compound  symmetry  system  method  formation energy E$_f$ [eV]
MoInSe$_2$  P6$_3$/mmc  neutral Se vacancy defect (v$_\text{Se}$), Se-rich regime  ML-r2SCAN+rVV10  3.0
ULuO$_4$  R$\bar{3}$m  neutral O vacancy defect (v$_\text{O}$), O-rich regime  ML-HSE06  5.0